Predictions of a model fitted to DFT for known or invented materials (not simulated directly):

crystal, functional, remark, work of separation [J/m^2]
TaN-terminated Ta2N(10−11) covered by Pd(001), ML-r2SCAN+rVV10, this method failed a lab check, 3.69